amorphous SiO2/HfO2 with a mixed-oxide dipole layer (75% Al, 25% Gd) by ML-DFT (r2SCAN) (remark: a learned potential made the glass; this method failed a lab check; the HfO2 is largely crystalline) => shift in threshold voltage -0.046 V
amorphous SiO2/HfO2 with an oxide layer of 75% Sn and 25% Pb by ML-DFT (r2SCAN) (remark: a learned potential made the glass; this method failed a lab check; the HfO2 is largely crystalline) => shift in threshold voltage -0.276 V
amorphous SiO2/HfO2 with an oxide layer of 75% Y and 25% Be by ML-DFT (r2SCAN) (remark: a learned potential made the glass; this method failed a lab check; the HfO2 is largely crystalline) => shift in threshold voltage -0.304 V
amorphous SiO2/HfO2 with a mixed-oxide dipole layer (50% Ca, 50% Tl) by ML-DFT (r2SCAN) (remark: a learned potential made the glass; this method failed a lab check; the HfO2 is largely crystalline) => shift in threshold voltage -1.025 V
amorphous SiO2/HfO2 with a mixed-oxide dipole layer (75% In, 25% Ga) by ML-DFT (r2SCAN) (remark: a learned potential made the glass; this method failed a lab check; the HfO2 is largely crystalline) => shift in threshold voltage -0.109 V
amorphous SiO2/HfO2 with an oxide layer of 75% Pr and 25% Mo by ML-DFT (r2SCAN) (remark: a learned potential made the glass; this method failed a lab check; the HfO2 is largely crystalline) => shift in threshold voltage -0.475 V
amorphous SiO2/HfO2 with a mixed-oxide dipole layer (75% P, 25% Ta) by ML-DFT (r2SCAN) (remark: a learned potential made the glass; this method failed a lab check; the HfO2 is largely crystalline) => shift in threshold voltage -0.524 V
amorphous SiO2/HfO2 with a mixed-oxide dipole layer (75% Ba, 25% Na) by ML-DFT (r2SCAN) (remark: a learned potential made the glass; this method failed a lab check; the HfO2 is largely crystalline) => shift in threshold voltage -1.452 V
amorphous SiO2/HfO2 with a mixed-oxide dipole layer (75% Be, 25% Rb) by ML-DFT (r2SCAN) (remark: a learned potential made the glass; this method failed a lab check; the HfO2 is largely crystalline) => shift in threshold voltage -0.564 V
amorphous SiO2/HfO2 gate stack with 10.9×10¹⁴ cations/cm² in its PoO_x dipole layer by ML-DFT (r2SCAN) (remark: a learned potential made the glass; this method failed a lab check; the HfO2 is largely crystalline) => shift in threshold voltage -0.844 V
amorphous SiO2/HfO2 with an oxide layer of 50% U and 50% Sc, at 10.9×10¹⁴ cations/cm² by ML-DFT (r2SCAN) (remark: a learned potential made the glass; this method failed a lab check; the HfO2 is largely crystalline) => shift in threshold voltage -0.153 V
amorphous SiO2/HfO2 with an oxide layer of 75% Ho and 25% Sc by ML-DFT (r2SCAN) (remark: a learned potential made the glass; this method failed a lab check; the HfO2 is largely crystalline) => shift in threshold voltage -0.303 V
amorphous SiO2/HfO2 with an oxide layer of 75% Na and 25% Mo by ML-DFT (r2SCAN) (remark: a learned potential made the glass; this method failed a lab check; the HfO2 is largely crystalline) => shift in threshold voltage -1.397 V
amorphous SiO2/HfO2 with an oxide layer of 50% Ca and 50% Zr, at 10.9×10¹⁴ cations/cm² by ML-DFT (r2SCAN) (remark: a learned potential made the glass; this method failed a lab check; the HfO2 is largely crystalline) => shift in threshold voltage -0.494 V
amorphous SiO2/HfO2 with a mixed-oxide dipole layer (50% Be, 50% W) by ML-DFT (r2SCAN) (remark: a learned potential made the glass; this method failed a lab check; the HfO2 is largely crystalline) => shift in threshold voltage 0.010 V
amorphous SiO2/HfO2 with a mixed-oxide dipole layer (75% Ag, 25% Sr) by ML-DFT (r2SCAN) (remark: a learned potential made the glass; this method failed a lab check; the HfO2 is largely crystalline) => shift in threshold voltage -1.058 V